Values estimated by a neural network for known or invented materials (not first-principles results).

Calculations on Cd(0001) on LiYF4(112) (scheelite structure) with ML-r2SCAN+rVV10 (remark: this method failed a lab check) yield a work of interfacial separation per unit area of 0.31 J m-2.
Calculations on a-La0.34Al0.33Ta0.33Ox with ML-DFT (r2SCAN) (remark: a learned potential made the glass) yield an ε(0) of 17.4.
Calculations on a hexagonal TaS2(0001)/hexagonal CuScO2(11-20) stack with ML-r2SCAN+rVV10 with HSE06 band edges (remark: this method failed a lab check) yield a Schottky barrier height for electrons of 3.11 eV.
With ML-r2SCAN+rVV10 with HSE06 band edges, we obtain for Cu(001) bonded to KBr(110) a Schottky barrier height for electrons of 2.07 eV.
Calculations on rhombohedral Dy5Cu2Ni6Se23 (dysprosium copper nickel selenide) [R-3] with ML-r2SCAN+D4 (remark: 4f levels left out) yield an estimated bandgap of 0.00 eV.
With ML-DFT (r2SCAN), we obtain for tetragonal Mg2Cu5BiP2 (magnesium copper bismuth phosphide) [P4/mbm] a free-carrier plasma frequency of 4.09 eV.
Calculations on an Al substitutional on Ga (Al_Ga) in monoclinic Ga7BN8 [Cm] (at the defect's most favorable μ limit) with ML-r2SCAN with HSE06 band edges (remark: further charges may be stable) yield a formation energy for EF in the middle of the band gap of -0.18 eV.
With ML-r2SCAN+rVV10, we obtain for single-layer WSSe (S side down) on a HfSiS electrode an energy per unit area to separate the interface into unrelaxed slabs of 0.29 J m-2.
With ML-DD-RSH-CAM, we obtain for Mg on N's site in Mg2TaN3 [Cmc21] (remark: further charges may be stable) a charge-state transition level (0/−) referenced to the VBM of 4.05 eV.
Calculations on trigonal Rb3V5O14 (rubidium vanadium oxide) [P31m] with ML-r2SCAN+rVV10 yield a compression modulus of 44.5 GPa.
Calculations on Ti8VGaAuC7 [Immm] with ML-DFT (PBEsol) yield a shear modulus of elasticity of 137 GPa.
Calculations on tetragonal CaBeSi2As4 [I-4] with ML-DFT (r2SCAN) yield a r2SCAN high-frequency relative permittivity of 10.5.
Calculations on a N substitutional on O (N_O) in stibiocolumbite (NbSbO4) with ML-hybrid DFT (HSE06) (remark: further charges may be stable) yield a charge-state transition level (0/−) referenced to the VBM of 0.90 eV.
With ML-r2SCAN+rVV10, we obtain for the orthorhombic K3Ba6B5Sb8P2(001) surface [Pnma] (from the bulk band edges) a valence band maximum below the vacuum level of 3.18 eV.
Calculations on a neutral C vacancy in Nb3CoC2 [P63/mmc] (C-rich) with ML-DFT (r2SCAN) yield a ΔEf of 1.74 eV.
With ML-DFT (r2SCAN), we obtain for the (331) surface of Ba4GeP4 [P-43m] a surface formation energy of 0.60 J m-2.